Values estimated by a neural network for materials that may not exist:

At the ML-r²SCAN level, CuIn₄O₇ in No. 15 shows an α_V/3 at 300 K of 5.7 ppm/K.

At the ML-r²SCAN level, W₂P in No. 162 shows an α_V/3 at 300 K of 6.5 ppm/K.

At the ML-r2SCAN, quasi-harmonic to first order level, BaPdCuSi2 in I4/mmm shows an average linear CTE at 300 K (r2SCAN) of 15.4 ppm/K.

At the ML-r2SCAN, quasi-harmonic to first order level, Ti₉Cr₁₂Si₄Ge₄Mo₃ in No. 119 shows an average linear CTE at 300 K (r2SCAN) of 8.9 ppm/K.

According to ML-r²SCAN, Rb₂La₂Ta₂O₉ in No. 123 has an α_V/3 at 300 K of 10.9 ppm/K.

According to ML-r2SCAN, quasi-harmonic to first order, Nb₂VNi₆Rh₂ in No. 166 has an average linear CTE at 300 K (r2SCAN) of 9.0 ppm/K.

At the ML-r²SCAN level, MnGe in P213 shows an α_V/3 at 300 K of 27.0 ppm/K.

At the ML-r2SCAN, quasi-harmonic to first order level, Y7ZrW4O16 in Pm shows an average linear CTE at 300 K (r2SCAN) of 5.7 ppm/K.

At the ML-r²SCAN level, MnTe in No. 225 shows an α_V/3 at 300 K of 18.3 ppm/K.

At the ML-r2SCAN, quasi-harmonic to first order level, BaSrTiO₄ in No. 26 shows an average linear CTE at 300 K (r2SCAN) of 11.9 ppm/K.

According to ML-r²SCAN, Ba₂Si₃TeSeO₁₃ in No. 7 has an α_V/3 at 300 K of 8.5 ppm/K.

According to ML-r2SCAN, quasi-harmonic to first order, CaZnSn2O6 in R3 has an average linear CTE at 300 K (r2SCAN) of 8.2 ppm/K.

At the ML-r2SCAN, quasi-harmonic to first order level, ordered ZrSn₀.₁₂₅Si₀.₈₇₅ in No. 2 shows an average linear CTE at 300 K (r2SCAN) of 7.9 ppm/K.

According to ML-r2SCAN, quasi-harmonic to first order, Zn2TiO4 in P4322 has an average linear CTE at 300 K (r2SCAN) of 8.6 ppm/K.

According to ML-r2SCAN, quasi-harmonic to first order, SrCuN in No. 62 has an average linear CTE at 300 K (r2SCAN) of 10.5 ppm/K.

At the ML-r2SCAN, quasi-harmonic to first order level, Sc₂GeO₅ in No. 62 shows an average linear CTE at 300 K (r2SCAN) of 6.6 ppm/K.